Surrogate-model predictions

According to ML-predicted r²SCAN+rVV10, SrTa₂O₆ (001) deposited on PbSe (110) has a work of separation of 0.57 J/m².
At the ML-predicted r²SCAN+rVV10 level, Pt (100) deposited on Ta₂Ni (211) shows a work of separation of 6.66 J/m².
At the ML-predicted r²SCAN+rVV10 level, Ti (101̄0) deposited on BiF₃ (010) (remark: this method failed a lab check: work of separation) shows a work of separation of 3.11 J/m².
According to ML-predicted r²SCAN+rVV10, FeNi₃ (111) deposited on Li (110) has a work of separation of 2.27 J/m².
According to ML-predicted r²SCAN+rVV10, Co₂FeSi (100) deposited on TaC (100) has a work of separation of 3.59 J/m².
At the ML-predicted r²SCAN+rVV10 level, CoPt (100) deposited on CoSi (110) shows a work of separation of 3.84 J/m².
According to ML-predicted r²SCAN+rVV10, Pmmn Cu3Al(021) on R-3m Pt3Te4(0001) has a work of separation of 1.14 J/m².
According to ML-predicted r²SCAN+rVV10, Pmmn Cu3Al(100) on Fd-3m C(111) (remark: this method failed a lab check: work of separation) has a work of separation of 4.49 J/m².
At the ML-predicted r²SCAN+rVV10 level, VNi₃ (001) deposited on SrNbO₃ (101) shows a work of separation of 3.07 J/m².
At the ML-predicted r²SCAN+rVV10 level, NbP (001) deposited on NiF₂ (100) (remark: this method failed a lab check: work of separation) shows a work of separation of 1.32 J/m².
According to ML-predicted r²SCAN+rVV10, P63/mmc Nb4AlC3(0001) on P63/mmc Cr2AlC(0001) has a work of separation of 5.22 J/m².
According to ML-predicted r²SCAN+rVV10, Ni₃C (112̄3) deposited on cubic GaN (110) (remark: this method failed a lab check: work of separation) has a work of separation of 2.74 J/m².
At the ML-predicted r²SCAN+rVV10 level, BaSnO₃ (100) deposited on MgGeAs₂ (001) shows a work of separation of 1.77 J/m².
At the ML-predicted r²SCAN+rVV10 level, Co₂FeAl (110) deposited on TiSi₂ (111) (Fddd) shows a work of separation of 3.31 J/m².
At the ML-predicted r²SCAN+rVV10 level, Ta₂AlC (0001) deposited on RbAlF₄ (100) (remark: this method failed a lab check: work of separation) shows a work of separation of 0.82 J/m².
At the ML-predicted r²SCAN+rVV10 level, BaNbO₃ (100) deposited on TiAl (001) shows a work of separation of 4.06 J/m².
According to ML-predicted r²SCAN+rVV10, Fd-3m ScNi2(110) on Im-3m Cr(110) has a work of separation of 4.26 J/m².
At the ML-predicted r²SCAN+rVV10 level, hexagonal CuAlO₂ (101̄0) deposited on SrHCl (001) shows a work of separation of 0.29 J/m².
At the ML-predicted r²SCAN+rVV10 level, In (110) deposited on Pt₃Te₄ (0001) shows a work of separation of 0.7 J/m².
According to ML-predicted r²SCAN+rVV10, BaPdS₂ (010) deposited on BaWO₄ (101) has a work of separation of 0.93 J/m².
At the ML-predicted r²SCAN+rVV10 level, wurtzite CuI (112̄0) deposited on SbI₃ (101̄1) shows a work of separation of 0.2 J/m².
According to ML-predicted r²SCAN+rVV10, Ca (100) deposited on BaHfN₂ (001) (remark: this method failed a lab check: work of separation) has a work of separation of 1.17 J/m².
At the ML-predicted r²SCAN+rVV10 level, NiGe (011) deposited on TiO (201) shows a work of separation of 2.53 J/m².
According to ML-predicted r²SCAN+rVV10, Cu₆Sn₅ (110) deposited on Zr (0001) has a work of separation of 3 J/m².